{"compound": "tetragonal B2 Cr1 Sc2", "space_group": "No. 127", "method": "ML-r²SCAN", "reflectance (550 nm) [%]": 44.7}
{"compound": "cubic Ca12 La1 Pt6", "space_group": "No. 204", "method": "ML-r²SCAN", "reflectance (550 nm) [%]": 57.4}
{"compound": "rhombohedral In1 La8 Sb4 Se3", "space_group": "No. 166", "method": "ML-r2SCAN+rVV10", "reflectance (550 nm) [%]": 30.7}
{"compound": "hexagonal Se1 W1", "space_group": "No. 187", "method": "ML-r²SCAN", "reflectance (550 nm) [%]": 39.2}